Machine-learning estimates, not calculations

estimated HSE06 run on monoclinic HfO2, P_Hf-F_i complex finished: complex binding energy for total charge -4 = -0.1 eV